formula  symmetry  system  theory  remark  formation energy (charge -1, Fermi level at VBM) [eV]
AgCd2GaS4  I-42m  Ag on Cd's site, in the growth that favours it most  ML-r2SCAN with HSE06 band edges  further charges may be stable  1.37
cubic Y3Cu3Sb4 (yttrium copper antimonide)  I-43d, no. 220  Y-site Mg (Mg_Y), in the growth limit that most favours this defect  ML-r2SCAN with HSE06 band edges  further charges may be stable  0.99
rhombohedral Al2S3 (aluminum sulfide)  R-3c, no. 167  vacant Al site (Va_Al), in the growth limit that most favours this defect  ML-r2SCAN with HSE06 band edges  further charges may be stable  3.98
triclinic BrF3RbSb  P-1, no. 2  Sb-site Sn (Sn_Sb), in the growth limit that most favours this defect  ML-r2SCAN with HSE06 band edges  further charges may be stable  3.03